According to ML-r²SCAN+rVV10, the Ir (001)–WSi2 (001) interface (remark: this method failed a lab check) has an interface separation energy of 5.5 J m⁻².
According to ML-r²SCAN+rVV10, the Tl (0001)–Hf-ended SrHfO3 (010) interface (remark: this method failed a lab check) has an interface separation energy of 0.6 J m⁻².
According to ML-r²SCAN+rVV10, the Ag (001)–Si-ended CoSi (111) interface (remark: this method failed a lab check) has an interface separation energy of 2.3 J m⁻².
At the ML-r²SCAN+rVV10 level, the Al (111)–Ti-ended CaTiO3 (010) interface (remark: this method failed a lab check) shows an interface separation energy of 1.3 J m⁻².
According to ML-r²SCAN+rVV10, the Y (0001)–Ta2B (101) interface (remark: this method failed a lab check) has an interface separation energy of 3.4 J m⁻².
According to ML-r²SCAN+rVV10, the Cu (001)–IrSi (011) interface (remark: this method failed a lab check) has an interface separation energy of 3.1 J m⁻².
According to ML-r²SCAN+rVV10, the CoAl (110)–SrMoO4 (112) interface (remark: this method failed a lab check) has an interface separation energy of 0.8 J m⁻².
At the ML-r²SCAN+rVV10 level, Cu(111) on Mo-ended Mo2B(001) (CuAl2 structure) (remark: this method failed a lab check) shows an interface separation energy of 4.1 J m⁻².
According to ML-r²SCAN+rVV10, the AgMg (110)–V-ended VB2 (0001) interface (remark: this method failed a lab check) has an interface separation energy of 3.2 J m⁻².
According to ML-r²SCAN+rVV10, the Bi (0001)–LaAlO3 (10−10) interface (remark: this method failed a lab check) has an interface separation energy of 0.3 J m⁻².
According to ML-r²SCAN+rVV10, the Pd (111)–HfC (001) interface (remark: this method failed a lab check) has an interface separation energy of 3.3 J m⁻².
At the ML-r²SCAN+rVV10 level, the TiN (001)–KBr (110) interface (remark: this method failed a lab check) shows an interface separation energy of 0.4 J m⁻².
At the ML-r²SCAN+rVV10 level, the Pd (111)–Ni2Si (210) interface (remark: this method failed a lab check) shows an interface separation energy of 4.0 J m⁻².
At the ML-r²SCAN+rVV10 level, the Cu (111)–NbC (001) interface (remark: this method failed a lab check) shows an interface separation energy of 2.4 J m⁻².
According to ML-r²SCAN+rVV10, the Rh (001)–HfN (001) interface (remark: this method failed a lab check) has an interface separation energy of 4.5 J m⁻².
At the ML-r²SCAN+rVV10 level, the Rh (111)–WO3 (001) interface (remark: this method failed a lab check) shows an interface separation energy of 0.8 J m⁻².
At the ML-r²SCAN+rVV10 level, In(101) on Ti-ended PbTiO3(100) (tetragonal perovskite structure) (remark: this method failed a lab check) shows an interface separation energy of 0.7 J m⁻².
At the ML-r²SCAN+rVV10 level, the CuZn (110)–NbB (010) interface (remark: this method failed a lab check) shows an interface separation energy of 3.6 J m⁻².
At the ML-r²SCAN+rVV10 level, the Al (001)–α-cristobalite-structured SiO2 (001) interface (remark: this method failed a lab check) shows an interface separation energy of 1.6 J m⁻².
According to ML-r²SCAN+rVV10, the AgMg (110)–ZrO2-ended BaZrO3 (001) interface (remark: this method failed a lab check) has an interface separation energy of 1.0 J m⁻².
According to ML-r²SCAN+rVV10, the W (110)–ZrSiO4 (101) interface (remark: this method failed a lab check) has an interface separation energy of 1.7 J m⁻².
At the ML-r²SCAN+rVV10 level, the Os (0001)–Ni2Si (210) interface (remark: this method failed a lab check) shows an interface separation energy of 4.7 J m⁻².
According to ML-r²SCAN+rVV10, the Al (001)–W2C (111) interface (remark: this method failed a lab check) has an interface separation energy of 3.2 J m⁻².
According to ML-r²SCAN+rVV10, the CuAu (101)–Ti-ended Ti5Si3 (0001) interface (remark: this method failed a lab check) has an interface separation energy of 3.2 J m⁻².
According to ML-r²SCAN+rVV10, Cu3Au(111) on Li2SiO3(100) (lithium metasilicate structure) (remark: this method failed a lab check) has an interface separation energy of 0.5 J m⁻².
At the ML-r²SCAN+rVV10 level, the Re (0001)–W2B (101) interface (remark: this method failed a lab check) shows an interface separation energy of 5.5 J m⁻².
According to ML-r²SCAN+rVV10, the TiAl (101)–SrO (001) interface (remark: this method failed a lab check) has an interface separation energy of 1.1 J m⁻².
At the ML-r²SCAN+rVV10 level, Bi(0001) on Ta2Si(112) (CuAl2 structure) (remark: this method failed a lab check) shows an interface separation energy of 1.6 J m⁻².
According to ML-r²SCAN+rVV10, the Mg (0001)–rutile-structured TiO2 (100) interface (remark: this method failed a lab check) has an interface separation energy of 1.3 J m⁻².
At the ML-r²SCAN+rVV10 level, the Al (001)–LaInO3 (001) interface (remark: this method failed a lab check) shows an interface separation energy of 1.9 J m⁻².
According to ML-r²SCAN+rVV10, the Os (0001)–Nb2C (01−12) interface (remark: this method failed a lab check) has an interface separation energy of 4.3 J m⁻².
At the ML-r²SCAN+rVV10 level, the Ta (110)–Li3PO4 (110) interface (remark: this method failed a lab check) shows an interface separation energy of 0.7 J m⁻².